Q: What does ML-r2SCAN give for Bi13As2 (space group C2/m)?
A: The estimated energy gap is 0.00 eV.

Q: What does ML-r2SCAN with HSE06's shift give for amorphous Hf0.45Si0.4P0.15O2.08 (remark: a learned potential made the glass; this method failed a lab check)?
A: The estimated E_g (Tauc) is 6.11 eV.

Task: estimate the ML-HSE06 result for N at the O position (N_O) in LiAs3O8 (space group P21/c) (remark: further charges may be stable).
Answer: E(−/0) - E_VBM 2.13 eV

Task: estimate the ML-r2SCAN+rVV10 result for the (10-11) surface of Bi2Sn2Se5 (space group P-3m1).
Answer: ionisation energy 4.99 eV

Task: estimate the ML-r2SCAN result for a single Ba ↔ Zr site swap in Ba3Sr3ZrO8 (space group Cm) (charge: 0).
Answer: swap energy ΔE_swap for two nearby atoms 1.94 eV

Q: What does ML-r2SCAN on a learned potential's paths give for W migration by the vacancy mechanism in WAs2 (space group C2/m) (path: the easiest)?
A: The migration barrier E_m is 3.12 eV.

Task: estimate the ML-r2SCAN result for Zr5Al2Sn (space group Fmmm).
Answer: formation energy -0.47 eV per atom

Q: What does ML-r2SCAN give for NbAlMo6 (space group P4/mmm)?
A: The free-carrier plasma frequency is 4.99 eV.

Task: estimate the ML-r2SCAN result for Ca2ZnIn5 (space group I4/mmm).
Answer: G 25.5 GPa

Task: estimate the ML-r2SCAN+rVV10 result for Pb(111) bonded to TaB(111) (remark: this method failed a lab check).
Answer: interfacial cleavage energy 1.82 J/m2

Task: estimate the ML-r2SCAN+rVV10 result for Cu3AgAu12S8 (space group C2/c).
Answer: formation energy -0.09 eV per atom

Q: What does ML-r2SCAN+rVV10 give for the (001) surface of La3Ga2CrO9 (space group P212121)?
A: The ionisation energy is 4.63 eV.

Task: estimate the ML model of the study of adsorption in HSE06+D4 (starting from r2SCAN+rVV10's structures) result for the CdIn2Se4(102) surface (space group I-42m).
Answer: S* adsorption energy ΔE_ads (hybrid DFT, HSE06+D4) 0.47 eV

Task: estimate the ML-r2SCAN result for TaRuRhGa (space group I-4m2).
Answer: formation energy -0.63 eV per atom

Task: estimate the ML-r2SCAN+rVV10 result for a single Sb ↔ Te site swap in Al4SiSb2Te (space group I-42m) (charge: 0).
Answer: swap energy ΔE_swap for two nearby atoms 0.06 eV

Q: What does ML-r2SCAN+rVV10 with HSE06 band edges give for cubic LiCl(100) on top of cubic ZnSe2(100)?
A: The valence band offset ΔE_v (positive if lower in ZnSe2) is -2.63 eV.

Task: estimate the ML-r2SCAN+rVV10 result for Tl2V4O11 (space group C2/c).
Answer: formation energy -2.27 eV per atom

Task: estimate the ML-r2SCAN result for crystalline W3Y on amorphous ZrO2 (remark: a learned potential made the glass; this method failed a lab check).
Answer: metal gate effective work function 3.60 eV

Q: What does ML-r2SCAN+rVV10 give for Th13O14Te12 (space group I4/mmm)?
A: The hole mass is 0.57 m_0.

Q: What does ML-HSE06+D3 give for CsCu2Al2SbTe4 (space group C222)?
A: The formation energy is -0.50 eV per atom.

Q: What does ML-r2SCAN+rVV10 give for the (0001) surface of K2Ca2Ge2O7 (space group P-31m)?
A: The surface energy γ is 0.84 J/m2.

Task: estimate the ML-DD-r2SCANH with spin-orbit coupling result for HfSnGeO6 (space group Pna21).
Answer: estimated energy gap 5.63 eV

Task: estimate the ML-r2SCAN+U result for Li2SrMnCl6 (space group R3).
Answer: average electron effective mass 15.4 m_0

Task: estimate the ML-HSE06 result for Li2Y4MgSb2O14 (space group Imm2).
Answer: estimated energy gap 3.58 eV